Estimates from a network trained on simulations for known or invented materials (not simulated directly):

| formula | symmetry | functional | bulk modulus under hydrostatic loading [GPa] |
|---|---|---|---|
| Au3CuZn | C2/c | ML-r²SCAN | 144 |
| PSe | P-1 | ML-r2SCAN+rVV10 | 13 |
| Ir2MgO9Sr3 | P-3m1 | ML-r²SCAN | 161 |
| ZrNi5Al2 | I4/mmm | ML-r²SCAN | 179 |
| CIn2PSc4 | P-3m1 | ML-r²SCAN | 80 |
| H10N10Na2O8S2 | P2_1/c | ML-r2SCAN+rVV10 | 25 |
| BiF7Zr | P2_1 | ML-r²SCAN | 29 |
| MgO3Zr | P2_1/m | ML-r2SCAN+rVV10 | 102 |
| BCo2F8Sr | P-1 | ML-r2SCAN+U | 40 |
| MnP2 | Pnnm | ML-r²SCAN | 118 |
| SrOs2Ca2 | I4/mmm | ML-r²SCAN | 46 |
| ScHfGa6 | Amm2 | ML-r²SCAN | 96 |